Be$_2$AgSnP$_7$ (P2$_1$)
functional: ML-HSE06
formation energy from the elements: -0.2 eV/atom

RbKVSe2S (C2/m)
functional: ML-r2SCAN+rVV10
formation energy from the elements: -1.3 eV/atom

Eu$_2$Re$_4$W$_3$O$_{25}$ (P321)
functional: ML-r2SCAN+rVV10
formation energy from the elements: -2.2 eV/atom

BAs$_3$N (P2)
functional: ML-r2SCAN
formation energy from the elements: -0.5 eV/atom

SrCu$_2$Zn (R3m)
functional: ML-r2SCAN
formation energy from the elements: -0.1 eV/atom

CaAu$_2$F$_8$ (P4/mcc)
functional: ML-r2SCAN
formation energy from the elements: -2.0 eV/atom

KLiThTe$_3$ (Cmcm)
functional: ML-r2SCAN
formation energy from the elements: -1.4 eV/atom

La$_2$MgGe$_2$Pd$_2$Pt$_8$ (Pm)
functional: ML-r2SCAN
formation energy from the elements: -0.8 eV/atom

K3Sn2Te2I4Cl11 (P21)
functional: ML-r2SCAN
formation energy from the elements: -1.2 eV/atom

Li$_{10}$CdSn$_4$Te$_5$Se$_9$ (R3)
functional: ML-HSEsol
formation energy from the elements: -0.9 eV/atom

Er3Mg6Sc9Al2Rh4 (P-6)
functional: ML-r2SCAN
formation energy from the elements: -0.5 eV/atom

Ga2SeS (P2/m)
functional: ML-r2SCAN+rVV10
formation energy from the elements: -0.7 eV/atom

Mg$_{12}$Zr$_3$Ga$_2$O$_{18}$ (Fm$\bar{3}$m)
functional: ML-r2SCAN
formation energy from the elements: -2.8 eV/atom

Zr$_3$Co$_2$Zn (P4/mmm)
functional: ML-r2SCAN
formation energy from the elements: -0.3 eV/atom

La$_2$Co$_4$GaSi$_3$ (P$\bar{4}$m2)
functional: ML-r2SCAN
formation energy from the elements: -0.5 eV/atom

BiNi$_7$S$_{16}$ (R$\bar{3}$)
functional: ML-PBEsol
formation energy from the elements: -0.4 eV/atom

In2ThCl6 (P21/c)
functional: ML-r2SCAN+rVV10
formation energy from the elements: -1.9 eV/atom

Rh8CuP2 (Immm)
functional: ML-r2SCAN
formation energy from the elements: -0.3 eV/atom

Sc$_7$Ti$_8$Al$_7$SiSn (P$\bar{6}$m2)
functional: ML-r2SCAN
formation energy from the elements: -0.4 eV/atom

CsNaMgRh$_6$O$_{11}$ (Fmm2)
functional: ML-r2SCAN
formation energy from the elements: -1.3 eV/atom

MnV$_2$NiRh$_{12}$ (R$\bar{3}$m)
functional: ML-r2SCAN
formation energy from the elements: -0.3 eV/atom

Fr$_2$ReW$_3$O$_9$F$_9$ (P$\bar{1}$)
functional: ML-r2SCAN+rVV10
formation energy from the elements: -2.6 eV/atom

Sn$_2$Cl$_3$F (I$\bar{4}$m2)
functional: ML-r2SCAN
formation energy from the elements: -1.5 eV/atom

Ca$_2$RhIrN$_2$ (Pmmm)
functional: ML-r2SCAN
formation energy from the elements: -0.7 eV/atom